Estimates, from a fitted model

Each compound, then its ML-estimated volume per atom [Å³]
Ca1 La6 P3 S22 Sc3 = 23
Ba1 F7 Ga1 Sr1 = 14.3
Ag1 F3 S1 Te1 (P21) = 18.8
O4 Se8 Sr7 V1 = 24
P2H10S4N2Se = 13.9
Al1 Mg2 = 21
P21/c MoS2O9 = 13.9
Ba1 Mn1 Nd2 O5 = 15.2
C3 Ga1 N2 = 16.1
Cl1 H5 Nd1 O8 P1 S2 = 12.3
Ba0.356Sr0.031Eu0.604CoO2.95 = 11.5
Ag1 Cl6 Rb2 Sc1 (R-3m) = 28
Ba1 Ca2 Ho1 O8 = 14.1
YbInAg = 24
Ba2 Ca1 H6 O6 = 12.0
Pd3Se3.85F0.15 = 20
Hf3 K1 O13 P1 Sr4 = 14.2
P21/m GdH2BrO2 = 13.1
Ba1 Na1 Nd1 Se3 = 29
KLiMnSi4O10 = 13.4
H4 Hf2 O11 P2 = 10.9
Cl4 Nd2 Te1 = 26
B2 Ba1 Se4 = 24
Tb3Zn11 = 18.2